Rough figures, taken from calculations and perturbed at random

At the approximate r2SCAN level, In hopping via vacancies in GaSb (F-43m) (zinc-blende, on Ga's site, paired with a vacancy of Ga, charge -3) shows an energy barrier for diffusion (excluding formation) (in all three dimensions) of 1.58 eV.
According to approximate HSE06, the +1 state of Cl in interstitial configuration in θ-Al2O3 has a diffusion barrier (along [0 1 0]) of 0.44 eV.